Approximate values from a learned model for possibly hypothetical materials

| crystal | functional | remark | electron barrier [eV] |
|---|---|---|---|
| monolayer GaTe in contact with Fe(100) | ML-r2SCAN+rVV10 with HSE06 band edges | this method failed a lab check | 0.70 |